# Approximate values from a learned model for possibly hypothetical materials

NiBiO2F [P3m1, trigonal] by ML-r2SCAN+rVV10 -> mean electron mass 0.73 electron masses
CoNi4GeTe2 [R-3m, rhombohedral] by ML-r²SCAN -> plasma frequency 3.47 eV
La6CuTe [Fm-3m, cubic], (1 1 1) face by ML-r²SCAN -> surface energy 0.66 J/m²
bcc niobium, C as a dilute alloying solute by ML-r²SCAN -> heat of solution from its element 0.25 eV
Al2TaSe4 [P-3m1] by ML-HSE -> estimated band gap 0.42 eV
glassy Ge25Te63S12 (at.%) by ML-r2SCAN+D3 (remark: a learned potential made the glass) -> formation energy 0.01 eV/atom
Ca3AuAl2 [P4/mmm] by ML-r²SCAN -> energy of formation -0.41 eV per atom
glassy Sb35Te59Se6 (at.%) by ML-HSE (remark: a learned potential made the glass) -> estimated gap without tail states 1.20 eV
Lu3ScO6 [Ia-3, cubic], point defect V(O), in the growth that favours it most by ML-r2SCAN with HSE06 band edges (remark: further charges may be stable) -> formation energy with Fermi level in mid gap -1.07 eV
LiRuGe [Cmcm, orthorhombic], (0 1 0) face by ML-r²SCAN -> adsorption energy of H by r2SCAN -0.34 eV
Ba3InSb3 [Cmce, orthorhombic], point defect Sb(In) by ML-DD-RSH-CAM (remark: further charges may be stable) -> transition level above valence band (0/-1) 0.84 eV
lead metatantalate [C2/c, monoclinic], diffusion of interstitial Pb, ion charge: 2, path: the easiest by ML-r2SCAN on a learned potential's paths -> migration barrier 0.84 eV
ordered K0.5Li0.5BiTi2O6 [Amm2, orthorhombic] by ML-HSE -> estimated band gap 3.95 eV
glassy Ta2O5–Sc2O3–SiO2 (27.3 mol% Ta2O5, 24.2 mol% Sc2O3, 48.5 mol% SiO2) by an ML model of a learned potential -> density 4.75 g/cm³
Co3PdTe4 [P-42m, tetragonal] by ML-r2SCAN+rVV10 -> bulk modulus 39.7 GPa
CaCdSi [F-43m, cubic] by ML-r2SCAN+rVV10 -> energy of formation -0.34 eV per atom